TcHBrCl6(001) (space group P1, No. 1) was studied in ML-r2SCAN+rVV10, where its ionisation energy equals 7.15 eV.

The (001) surface plane of cesium palladium selenide (Cs2PdSe2) (space group Immm, No. 71) was studied in ML-r²SCAN, where its ionisation energy equals 1.78 eV.

The (10-10) surface plane of zinc selenide (ZnSe) (space group P63mc, No. 186) was studied in ML-r²SCAN, where its ionisation energy equals 5.85 eV.

Pb2ScSbO6(100) (space group Pa-3, No. 205) was studied in ML-r²SCAN, where its ionisation energy equals 5.64 eV.